ML estimates for materials that may not exist (not simulated directly).

Compound; Method; Remark; Static relative permittivity εr
a-Sb34Ge19Se47; ML-DFT-r2SCAN; a learned potential made the glass; 24.2
amorphous Ti51Ge49 oxide; ML-DFT-r2SCAN; a learned potential made the glass; 13.2
a-Ta49N51 (2.742 g/cc); ML-DFT-r2SCAN; a learned potential made the glass; 14.8
amorphous 62.1Al2O3–27.6HfO2–10.3B2O3 (mol%); ML-DFT-r2SCAN; a learned potential made the glass; 9.6